These notes report only estimates from a machine-learned model of what the named methods would give, not calculations or measurements. Some random noise has been added.

Q: What is the ML-HSE06 binding energy (separated minus paired, all defects neutral) for the F_Si substitutional defect as a nearest neighbour of Pt at a site normally held by Si in silicon? A: 2.4 eV.
For the pair binding energy (energy of the isolated neutral defects minus that of the neutral pair) of a complex of the O_i defect and In at a site normally held by Si at nearest-neighbour separation in SiGe, ML-HSE06 yields 0.5 eV.
According to ML-HSE06, the binding energy (neutral pair relative to its separate neutral parts, positive if bound) for the Si monovacancy in the first coordination shell of Be at a site normally held by Si in SiGe, ordered as zinc blende (the real alloy is random) equals 0.51 eV.
Turning to the first-neighbour pair formed by the N-on-Ge substitution and Ru substituting for Ge in SiGe, ordered as zinc blende (the real alloy is random), the ML-HSE06 pair binding energy (neutral charge states, negative if unbound) amounts to about 0.95 eV.
The binding energy (neutral pair relative to its separate neutral parts, positive if bound) obtained with ML-HSE06 for a defect pair in SiGe, ordered as zinc blende (the real alloy is random) with Fe on the Si sublattice next to one vanadium atom in place of a host Si atom is 1.39 eV.
The value we adopt for the ML-HSE06 defect-defect binding energy of the 1NN complex of an interstitial Pd atom with the In_Si substitutional defect in SiGe, ordered as zinc blende (the real alloy is random) (remark: all defects neutral) is 1.0 eV.
For the defect-pair binding energy (all species neutral, positive for attraction) of a pair of adjacent defects in Si comprising Nb occupying one Si site and the Nb interstitial, ML-HSE06 yields 1.4 eV.
ML-HSE06 predicts the neutral-pair binding energy for a single Sb atom replacing Ge and the C interstitial on neighbouring sites in SiGe, ordered as zinc blende (the real alloy is random) to be about 0.85 eV.
We consider Si with interstitial Zr sitting right next to the Y-on-Si substitution, for which the ML-HSE06 defect-pair binding energy (all species neutral, positive for attraction) is about 2.19 eV.
The interstitial trapping energy (energy before capture minus energy after, neutral charge states throughout) obtained with ML-HSE06 for the complex formed when an interstitial O atom joins a vacancy with two Be on neighbouring lattice sites in Si (Fd-3m) is 2.6 eV.
Within ML-HSE06, the interstitial-to-cluster binding energy for the SbV cluster in Si (Fd-3m) after capturing S at an interstitial site (remark: all defects neutral) comes to 4.4 eV.
Question: For a single InSn2V defect in Ge (Fd-3m) (remark: all defects neutral), what is the overall binding energy in ML-HSE06? Answer: 1.9 eV.
